Every entry in this file is a machine-learned estimate of what the listed functional would return, not a calculated or measured result. Some random noise has been added.

For a system consisting of substitutional P at the buried interface of a-In0.8Nb0.2O1.7-covered Si(001) (remark: an idealized interface; a learned potential made the glass), the ML-r2SCAN meta-GGA interfacial segregation energy (energy at the preferred interface site, taking the semiconductor interior as zero) is -0.8 eV.
For the Cr interstitial at the interface between a-La2O3 and Si(001) (remark: an idealized interface; a learned potential made the glass), the interface segregation energy expected from ML-r2SCAN meta-GGA is -0.1 eV.
If ML-r2SCAN meta-GGA is used for the Mo_i defect at the buried interface of Ir (fcc)-covered SiGe(110) (remark: an idealized interface), the resulting segregation energy (best interface site versus semiconductor bulk, negative values favour pile-up) is -2.4 eV.
The minimum segregation energy (interface minus semiconductor interior, at the most favourable site) for Sn at a site normally held by Ge sitting between the Hf5Ge3 film and the Ge(111) surface (remark: an idealized interface), according to ML-r2SCAN meta-GGA, is -0.3 eV.
Applied to an interstitial Cl atom at the Os (hcp)/Si(001) interface (remark: an idealized interface), ML-r2SCAN meta-GGA gives the dopant segregation energy as -3.0 eV.
For an interface between PtSi (MnP type) and SiGe(110) containing an interstitial Na atom (remark: an idealized interface), ML-r2SCAN meta-GGA gives the bulk-to-interface transfer energy (dopant energy at the best interface site minus that in the semiconductor) as about -1.5 eV.
For the segregation energy (negative when the best interface site is more stable than a site inside the semiconductor) of the a-In0.9P0.1O1.6/Si(001) heterointerface hosting one Mo atom in an interstitial position (remark: an idealized interface; a learned potential made the glass), ML-r2SCAN meta-GGA yields -0.19 eV.
We report the ML-r2SCAN meta-GGA segregation energy (minimum dopant energy over interface sites minus its energy within the semiconductor) for one Sc atom in an interstitial position at the Si(001) face beneath a layer of RhSb (remark: an idealized interface) as -2.47 eV.
